Machine-learning estimates, not calculations

| Crystal | Case | Theory | Remark | (+1/0) charge transition level above the VBM [eV] |
|---|---|---|---|---|
| ferroelectric orthorhombic HfO2 | Si-on-Hf substitution adjacent to a Be-on-Hf substitution (SiHf–BeHf) | ML-predicted HSE06 | shallow levels aren't counted | 0.94 |